Predictions of a model fitted to DFT for real and hypothetical materials (not calculations)

1. BaPt2Si2 [P2_1/m]: ML-r2SCAN absorption of a small sphere in water (700 to 1350 nm) 5.49 μm²/μm³
2. Ba2MgAu3Cu4 [Pm]: ML-r2SCAN absorption of a small sphere in water (700 to 1350 nm) 5.60 μm²/μm³
3. ZrCo4Ge2 [P42/mnm]: ML-r2SCAN absorption of a small sphere in water (700 to 1350 nm) 4.48 μm²/μm³
4. ScYPd2In4 [Amm2]: ML-r2SCAN absorption of a small sphere in water (700 to 1350 nm) 5.37 μm²/μm³
5. LaCu4Al [Cmmm]: ML-r2SCAN absorption of a small sphere in water (700 to 1350 nm) 3.65 μm²/μm³
6. Sc8TiMo3As4N5 [R-3m]: ML-r2SCAN absorption of a small sphere in water (700 to 1350 nm) 5.39 μm²/μm³
7. IrAu2Ga6 [Imma]: ML-r2SCAN absorption of a small sphere in water (700 to 1350 nm) 3.55 μm²/μm³
8. BaAl2GaSn [Imm2]: ML-r2SCAN absorption of a small sphere in water (700 to 1350 nm) 4.34 μm²/μm³
9. TbSBi [Pnma]: ML-r2SCAN absorption of a small sphere in water (700 to 1350 nm) 4.50 μm²/μm³
10. Ga3Mg5 [Cmcm]: ML-r2SCAN absorption of a small sphere in water (700 to 1350 nm) 2.28 μm²/μm³
11. AlTh2GeTe2 [Immm]: ML-r2SCAN absorption of a small sphere in water (700 to 1350 nm) 7.19 μm²/μm³
12. La4NiTe2Se [P2/m]: ML-r²SCAN+rVV10 absorption of a small sphere in water (700 to 1350 nm) 12.8 μm²/μm³
13. YTiVSiGe [I4/mmm]: ML-r2SCAN absorption of a small sphere in water (700 to 1350 nm) 4.98 μm²/μm³
14. vanadium diarsenide (VAs2) [I4_1/amd]: ML-r2SCAN absorption of a small sphere in water (700 to 1350 nm) 3.06 μm²/μm³
15. YNb2Si2 [I4/mmm]: ML-r2SCAN absorption of a small sphere in water (700 to 1350 nm) 4.55 μm²/μm³
16. Ca3RhZn3Ni2 [P-62m]: ML-r2SCAN absorption of a small sphere in water (700 to 1350 nm) 5.02 μm²/μm³
17. La2Ag4Zn5 [Fmmm]: ML-r2SCAN absorption of a small sphere in water (700 to 1350 nm) 4.95 μm²/μm³
18. Y3Mg8Sc6GeIr2 [P1]: ML-r2SCAN absorption of a small sphere in water (700 to 1350 nm) 5.73 μm²/μm³
19. Sr2Ca2La2Ge3As [I-42m]: ML-r2SCAN absorption of a small sphere in water (700 to 1350 nm) 3.87 μm²/μm³
20. WIr6Ge [P4/mmm]: ML-r2SCAN absorption of a small sphere in water (700 to 1350 nm) 2.35 μm²/μm³
21. Ti2AlMg [P4/mmm]: ML-r2SCAN absorption of a small sphere in water (700 to 1350 nm) 5.20 μm²/μm³
22. LaCu2Ga10 [Fmmm]: ML-r2SCAN absorption of a small sphere in water (700 to 1350 nm) 1.81 μm²/μm³
23. La2HfMg2 [Cmmm]: ML-r2SCAN absorption of a small sphere in water (700 to 1350 nm) 3.93 μm²/μm³
24. Pd2NiAl [P4mm]: ML-r2SCAN absorption of a small sphere in water (700 to 1350 nm) 4.62 μm²/μm³